Compound; Functional; Remark; Result
glassy Ge17Si12Se71; ML-r²SCAN+D3; a learned potential made the glass; predicted gap without tail states 1.87 eV
glassy Ge11As22Te67; ML-HSE06; a learned potential made the glass; predicted gap without tail states 1.31 eV
glassy As36Te13S51; ML-r²SCAN+D3; a learned potential made the glass; predicted gap without tail states 1.68 eV
glassy Si0.51Al0.49O1.009N0.497; ML-HSE06; a learned potential made the glass; predicted gap with tail states 4.44 eV
glassy Ga16Ge14Si10S60; ML-r²SCAN+D3; a learned potential made the glass; predicted gap without tail states 2.31 eV
glassy 90.7SiO2·5.5Al2O3·3.8Y2O3; ML-HSE06; a learned potential made the glass; predicted gap with tail states 6.08 eV
glassy 35Al2O3·33La2O3·32Ta2O5; ML-r²SCAN; a learned potential made the glass; predicted gap with tail states 4.11 eV
glassy Ge8As19Sb38Se35; ML-HSE06; a learned potential made the glass; predicted gap without tail states 1.53 eV
glassy Ga7Ge34Sb23Se36; ML-HSE06; a learned potential made the glass; predicted gap without tail states 1.51 eV
amorphous Si71Al19La10 oxide; ML-HSE06; a learned potential made the glass; predicted gap with tail states 5.74 eV
amorphous As34Ga19Ge6Te17Se24; ML-r²SCAN+D3; a learned potential made the glass; predicted gap without tail states 1.38 eV
amorphous Ga14Si7Se79; ML-r²SCAN+D3; a learned potential made the glass; predicted gap without tail states 1.44 eV
glassy Ga10As5S85; ML-HSE06; a learned potential made the glass; predicted gap without tail states 2.54 eV
glassy 57.9SrO·32.6SiO2·5.3Ta2O5·4.2MgO; ML-r²SCAN; a learned potential made the glass; predicted gap with tail states 4.08 eV
glassy 47.3Y2O3·34.5Al2O3·18.2SiO2; ML-HSE06; a learned potential made the glass; predicted gap with tail states 5.27 eV
glassy Mg0.45La0.37Sc0.18O0.678N0.398; ML-r²SCAN; a learned potential made the glass; predicted gap with tail states 2.32 eV